# Neural-network predictions for possibly hypothetical materials (not calculations)

ML-r2SCAN run on AlCo3O6 (space group P-1, #2), neutral V_O, O-rich finished: ΔM_tot = 0.01 μ_B
ML-r2SCAN run on dititanium nitride (space group P4_2/mnm, #136), neutral V_N, N-rich finished: ΔM_tot = 0.00 μ_B
ML-r2SCAN run on Zn2GeO4 (space group Pnma), neutral O vacancy, O-rich finished: ΔM_tot = 0.00 μ_B
ML-r²SCAN+rVV10 run on Ga3BeLi3Si7Sb2As12 (space group P1, #1), neutral V_As, As-rich finished: ΔM_tot = 0.98 μ_B